Estimates, from a fitted model

For each compound: ML-estimated linear thermal expansivity [10⁻⁶/K]; ML-estimated volume per atom [Å³]; ML-estimated formation enthalpy per atom [eV atom⁻¹]; ML-estimated Debye temperature [K]
B2GeO5 8.6, 10.75, -2.42, 621
Ti5Al3 11.0, 16.79, -0.36, 488
Ba10Ni7O3 20.1, 31.0, -0.82, 148
Sr0.9Ca0.1CO3 22.8, 12.80, -2.55, 415
La0.94B2Ru0.75Rh2.25 8.9, 13.65, -0.63, 461
MgS0.16WO3.84 (No. 13) 8.5, 11.32, -2.56, 431
RhB (No. 62) 8.5, 9.86, -0.42, 516
GdCO3F 12.2, 11.71, -2.96, 421
SePb3O6 21.6, 17.16, -1.10, 187
Lu5B2P 9.5, 20.3, -0.70, 260
BaFe2N2O 11.6, 14.81, -0.98, 361
Al1.977Fe0.021Ga0.007Si0.995O5 7.0, 10.08, -3.36, 839
Sr3(NbO4)2 13.2, 15.30, -3.19, 361
Co3Sb (No. 221) 14.3, 13.33, -0.03, 334
Cr0.84V0.16O2 8.1, 9.75, -2.20, 659
Hg3H2Cl5 45.3, 23.7, -0.60, 120
NaRhSi2O6 9.6, 10.79, -2.45, 592
EuCoO3 9.8, 10.76, -2.42, 441
TiCu3 14.2, 12.82, -0.08, 354
Zr3Si0.55Ge0.45C2 8.1, 14.96, -1.00, 564
Cu2SnO4 9.5, 11.11, -1.25, 418
SiB5H11C3 24.8, 9.87, -0.19, 375
DyVS4 10.1, 21.7, -1.42, 268
Ti6AlSiAs4 11.3, 15.88, -0.93, 460